Approximate values: calculated results with some random noise added.

Within approximate r2SCAN+rVV10 with HSE06 band edges, the valence band discontinuity ΔE_v (positive if higher in the bottom layer) for a vertical GaS/ZrSSe heterostructure of monolayers (remark: this method failed a lab check: barrier for holes) comes to about 0.2 eV.
Evaluating the valence band discontinuity ΔE_v (positive if higher in the bottom layer) for a vertical Mo0.5W0.5S2/ZrS2 heterostructure of monolayers (remark: this method failed a lab check: barrier for holes) with approximate r2SCAN+rVV10 with HSE06 band edges gives about -1.12 eV.
The predicted valence band discontinuity ΔE_v (positive if higher in the bottom layer) for a vertical AlOCl/Mo0.25W0.75S2 heterostructure of monolayers (remark: this method failed a lab check: barrier for holes), using approximate r2SCAN+rVV10 with HSE06 band edges, is about 2.6 eV.
Property: valence band discontinuity ΔE_v (positive if higher in the bottom layer); system: a vertical Cu2WS4/GaSe heterostructure of monolayers (remark: this method failed a lab check: barrier for holes); approximate r2SCAN+rVV10 with HSE06 band edges value: about -0.21 eV.
At the approximate r2SCAN+rVV10 with HSE06 band edges level, the valence band discontinuity ΔE_v (positive if higher in the bottom layer) for In2Se3-tet on HfSe3 (remark: this method failed a lab check: barrier for holes) is about -0.25 eV.
Note on a vertical arsenene/Sb2Te3 heterostructure of monolayers (remark: this method failed a lab check: barrier for holes): valence band discontinuity ΔE_v (positive if higher in the bottom layer) with approximate r2SCAN+rVV10 with HSE06 band edges is 0.04 eV.
The approximate r2SCAN+rVV10 with HSE06 band edges valence band discontinuity ΔE_v (positive if higher in the bottom layer) for a vertical MoSe2/TeO2 heterostructure of monolayers (remark: this method failed a lab check: barrier for holes) is -0.89 eV.
The entry for MoTe2 on MoSSe (remark: this method failed a lab check: barrier for holes) records the approximate r2SCAN+rVV10 with HSE06 band edges valence band discontinuity ΔE_v (positive if higher in the bottom layer) as -0.39 eV.
For Mo0.75W0.25Te2 on MoSeTe (remark: this method failed a lab check: barrier for holes), we find the approximate r2SCAN+rVV10 with HSE06 band edges valence band discontinuity ΔE_v (positive if higher in the bottom layer) to be about -0.08 eV.
The valence band discontinuity ΔE_v (positive if higher in the bottom layer) obtained with approximate r2SCAN+rVV10 with HSE06 band edges for a vertical LaOCl/YOI heterostructure of monolayers (remark: this method failed a lab check: barrier for holes) is 1.84 eV.
